Estimated by a model fitted to DFT

a film of TaB(010) (Cmcm) on NdSe(100) (Fm-3m) was studied in surrogate r2SCAN+rVV10, where its interfacial work of separation equals 2.42 J m⁻².
a film of HfTe2(0001) (P-3m1) on TlInSe2(100) (I4/mcm) was studied in surrogate r2SCAN+rVV10 (remark: this method failed a lab check: work of separation), where its interfacial work of separation equals 0.24 J m⁻².
Within surrogate r2SCAN+rVV10, a film of Sb(0001) (R-3m) on SrSn2As2(0001) (R-3m) is found to have an interfacial work of separation of 0.6 J m⁻².
a film of CdBr2(0001) (P6_3mc) on BaHI(001) (P4/nmm) was studied in surrogate r2SCAN+rVV10, where its interfacial work of separation equals 0.18 J m⁻².
Within surrogate r2SCAN+rVV10, a RuAl(110) coating on Al2O3(11−20) (corundum structure) (remark: this method failed a lab check: a work of adhesion's change between two substrates) is found to have an interfacial work of separation of 1.76 J m⁻².
a film of PtSi(011) (Pnma) on WN(10-10) (P-6m2) was studied in surrogate r2SCAN+rVV10, where its interfacial work of separation equals 1.5 J m⁻².
a film of K3P(10-10) (P6_3/mmc) on ScAl3N4(010) (Cm) [wurtzite (11-20)] was studied in surrogate r2SCAN+rVV10, where its interfacial work of separation equals 0.76 J m⁻².
Within surrogate r2SCAN+rVV10, Pm-3m LaCd(100) on P6/mmm TaB2(0001) is found to have an interfacial work of separation of 3.83 J m⁻².
Within surrogate r2SCAN+rVV10, a film of Zr2Si(001) (I4/mcm) on InGaO3(10-12) (P6_3/mmc) (remark: this method failed a lab check: work of separation) is found to have an interfacial work of separation of 4.59 J m⁻².
Within surrogate r2SCAN+rVV10, a film of Mo5Ge3(101) (I4/mcm) on TiO2(101) (I4_1/amd) (remark: this method failed a lab check: work of separation) is found to have an interfacial work of separation of 1.64 J m⁻².
Within surrogate r2SCAN+rVV10, Fd-3m HfMo2(100) on Pnma NaMgF3(010) (remark: this method failed a lab check: work of separation) is found to have an interfacial work of separation of 1.3 J m⁻².
Within surrogate r2SCAN+rVV10, a film of MgAs4(101) (P4_12_12) on InGaN2(010) (Pmc2_1) [wurtzite (10-10)] is found to have an interfacial work of separation of 1.52 J m⁻².
Fd-3m MgRh2O4(100) on Fm-3m SrSe(100) was studied in surrogate r2SCAN+rVV10, where its interfacial work of separation equals 1.81 J m⁻².
Within surrogate r2SCAN+rVV10, a film of Sr2Nb5O9(001) (P4/mmm) on TaP(001) (I4_1md) is found to have an interfacial work of separation of 2.44 J m⁻².
P-3m1 Sb2Te(0001) on P6/mmm SrAg5(0001) was studied in surrogate r2SCAN+rVV10, where its interfacial work of separation equals 1.04 J m⁻².
Within surrogate r2SCAN+rVV10, P63/mmc Ti(10-10) on Pbca ZnAs(001) (remark: this method failed a lab check: work of separation) is found to have an interfacial work of separation of 3.06 J m⁻².
a film of Rb3AuO(110) (Pm-3m) on CuInS2(110) (I-42d) was studied in surrogate r2SCAN+rVV10, where its interfacial work of separation equals 0.9 J m⁻².
a film of HfO2(210) (Pca2_1) on ZrS3(001) (P2_1/m) was studied in surrogate r2SCAN+rVV10, where its interfacial work of separation equals 0.41 J m⁻².
Within surrogate r2SCAN+rVV10, a film of ScSi(001) (Cmcm) on NdBO3(101) (Pnma) (remark: this method failed a lab check: work of separation) is found to have an interfacial work of separation of 1.04 J m⁻².
a film of CuS(0001) (P6_3/mmc) on ThCu2P2(10-11) (P-3m1) was studied in surrogate r2SCAN+rVV10 (remark: this method failed a lab check: work of separation), where its interfacial work of separation equals 1.38 J m⁻².
a film of Pt(100) (Fm-3m) on Ti3AlN(100) (Pm-3m) was studied in surrogate r2SCAN+rVV10, where its interfacial work of separation equals 5.49 J m⁻².
Within surrogate r2SCAN+rVV10, a film of LaSb(100) (Fm-3m) on Ta4N5(001) (I4/m) is found to have an interfacial work of separation of 1.69 J m⁻².
Fm-3m Ir(100) on Pm-3m TbHg(111) was studied in surrogate r2SCAN+rVV10, where its interfacial work of separation equals 4.45 J m⁻².
Within surrogate r2SCAN+rVV10, a film of Nb3B4(001) (Immm) on MgSe2(100) (Pa-3) (remark: this method failed a lab check: work of separation) is found to have an interfacial work of separation of 2.71 J m⁻².